Estimates, from a fitted model

ML-estimated E_g [eV]:
BiSm0.98Ni0.02O3 = 2.74
Na2O4SnSr = 3.97
BaSnTeF = 1.02
BaO4Pd3 = 0.41
Se3Tl2 = 1.08
Mn0.5Ge0.5BiTe3 = 0.23
AuBr0.05Cl2.95 [P21/c] = 1.94
BaSr2As2 = 1.63